Estimates from a network trained on simulations for materials that may not exist

Within ML-r2SCAN+U and HSE06, Sr$_{6}$Mg$_{2}$V$_{4}$Sn$_{3}$O$_{21}$ in No. 14 is found to have an ε$_{inf}$ of 4.35.

magnesium dicarbide in No. 131 was studied in ML-DFT (r2SCAN), where its electronic contribution to the dielectric constant from r2SCAN equals 3.76.

Within ML-DFT (r2SCAN), SrLi2S2 in P-3m1 is found to have an ε$_{inf}$ of 3.97.

Within ML-hybrid DFT (HSE06), ZrGeS2O2 in Pca2_1, No. 29 is found to have an ε$_{inf}$ of 5.23.

Within ML-DFT (r2SCAN), K2CaH4 in I4/mmm is found to have an ε$_{inf}$ of 2.70.

Cs2K2Sr3Ca3Sb4O18 in C2/m was studied in ML-hybrid DFT (HSE06), where its ε$_{inf}$ equals 3.16.

Within ML-hybrid DFT (HSE06), Tl-1212 TlBa$_{2}$YCu$_{2}$O$_{7}$ is found to have an ε$_{inf}$ of 4.94.

SnAl4O7 in Pmn21 was studied in ML-DFT (r2SCAN), where its ε$_{inf}$ equals 3.04.

CuAlP$_{2}$Se$_{6}$ in No. 146 was studied in ML-hybrid DFT (HSE06), where its ε$_{inf}$ equals 7.13.

Li2In2Sn5Se2S8 in Cm was studied in ML-DFT (r2SCAN), where its electronic contribution to the dielectric constant from r2SCAN equals 10.9.

KIn(IO$_{3}$)$_{4}$ in No. 2 was studied in ML-hybrid DFT (HSE06), where its ε$_{inf}$ equals 3.53.

Ba$_{8}$Sr$_{5}$GeMo$_{4}$N$_{18}$ in No. 2 was studied in ML-DFT (r2SCAN), where its electronic contribution to the dielectric constant from r2SCAN equals 5.43.

RaTcO$_{3}$ in No. 221 was studied in ML-r2SCANh, where its ε$_{inf}$ equals 6.45.

Within ML-hybrid DFT (HSE06), cadmium indium oxide in No. 227 is found to have an ε$_{inf}$ of 3.95.

Within ML-hybrid DFT (HSE06), In$_{2}$WO$_{7}$ in No. 15 is found to have an ε$_{inf}$ of 4.24.

zinc orthosilicate in No. 61 was studied in ML-r2SCANh, where its ε$_{inf}$ equals 3.03.

Within ML-hybrid DFT (HSE06), Ba3CaRu2O9 in P63/mmc is found to have an ε$_{inf}$ of 4.73.

Within ML-HSE06, on the structure from r2SCAN+U, Sr$_{2}$NiGeH$_{6}$O$_{8}$ in No. 2 is found to have an ε$_{inf}$ of 2.85.

Within ML-hybrid DFT (HSE06), Ac(CN$_{2}$)F in No. 14 is found to have an ε$_{inf}$ of 3.54.

BaEr$_{2}$ZnO$_{5}$ in No. 62 was studied in ML-hybrid DFT (HSE06), where its ε$_{inf}$ equals 3.94.

TlBr·2H$_{2}$O in No. 26 was studied in ML-hybrid DFT (HSE06), where its ε$_{inf}$ equals 3.12.

La2MgGe2B2S5O6 in P-1 was studied in ML-DFT (r2SCAN), where its electronic contribution to the dielectric constant from r2SCAN equals 4.52.

Within ML-DFT (r2SCAN), GaZr2TaO8 in I-42m is found to have an ε$_{inf}$ of 5.10.

KNa$_{3}$LiBe$_{12}$Ni$_{3}$O$_{16}$ in No. 51 was studied in ML-DFT (r2SCAN), where its electronic contribution to the dielectric constant from r2SCAN equals 3.81.